Properties predicted by machine learning for real and hypothetical materials (not simulated directly)

Task: estimate the ML-r2SCAN+rVV10 result for Au(111) on Sr2TiO4(001) (K2NiF4 structure) (remark: this method failed a lab check).
Answer: W_adh (upper limit 2 × metal surface energy) 0.81 J m⁻²

Q: What does ML-r2SCAN give for Zr2InGa in P4/mmm?
A: The DOS at E_F with SOC is 0.642 per eV per atom.

Task: estimate the ML-r2SCAN result for Li2HfAs2 in P-3m1.
Answer: universal anisotropic index 0.49

Task: estimate the ML-r2SCAN result for Gd2Te2O7 in P-1.
Answer: stiffness coefficient c13 39 GPa